Estimates for ideal, clean interfaces

| compound | method | work of separation [J m⁻²] |
|---|---|---|
| monoclinic HfZrO4(001) [ferroelectric hafnia (100)] grown on cubic BaSe(100) | ML-predicted r2SCAN+rVV10 | 0.69 |